# Output of a DFT surrogate for real and hypothetical materials

* (0001) rhombohedral CoFe2TcO6 surface (space group #146): ML-r2SCAN+U+rVV10 ionisation energy 4.9 eV
* (01-12) rhombohedral LaFeO3 surface (space group #148): ML-r2SCAN meta-GGA ionisation energy 4.2 eV